Machine-learning estimates for possibly hypothetical materials (not simulated directly)

ML-r²SCAN predicts that O5P2 (P212121) has an elastic constant C11 of 156 GPa.
ML-r²SCAN predicts that the zirconium ruthenium gallium nitride ZrRuGaN (P4/nmm) has a R at λ = 650 nm of 52.2 %.
ML-r²SCAN predicts that the Co-Mn-Rh compound CoMnRh6 (P4/mmm) has a N(EF) of 1.01 per eV per atom.
ML-r²SCAN predicts that FrH2O4P (P21) has a maximum ωLO(Γ) of 3037 1/cm.
ML-r²SCAN gives Hf4Ta3TiGa8Ni8Ag8 (P-4m2) a ρλ of 28.7 ×10⁻¹⁶ Ω m².
ML-r2SCAN shifted to the HSE06 gap gives Li2MgS4Si (Pmn21) an optical absorption edge at 1 μm⁻¹ (direct transitions only) of 5.04 eV.
ML-r2SCAN+U shifted to the HSE06 gap gives B3O9PSr3 (Cmcm) a refractive index n (λ → ∞) of 1.70.
ML-r²SCAN predicts that the molybdenum gallium nitride Mo2GaN (P63/mmc) has an absorption cross section per unit volume of a small sphere in water from 400 to 700 nm of 13.7 μm²/μm³.